zinc-blende AlSb(110) grown on hexagonal Ta3AlC2(0001) | ML-r²SCAN+rVV10 (remark: this method failed a lab check) | interfacial work of separation 2.74 J/m^2